Surrogate-model predictions

P4/nmm PaAs2 (001) on a Pm-3m Ba3SnO (111) substrate; surrogate r²SCAN+rVV10; work of separation 1.35 J/m²
P21/m Ir4Si5 (001) on a Fddd TiSi2 (111) substrate; surrogate r²SCAN+rVV10; work of separation 2.85 J/m²